Machine-learning estimates for materials that may not exist (not simulated directly).

Within ML-DFT (r2SCAN), La₂Rh₂Si₂C (space group C2/m, No. 12) is found to have a transverse acoustic velocity of 2.73 km/s.
strontium palladium copper arsenide (SrPdCu₂As) (space group Imm2, No. 44) was studied in ML-DFT (r2SCAN), where its interband contribution to ε_2 at 0.5 eV equals 17.4.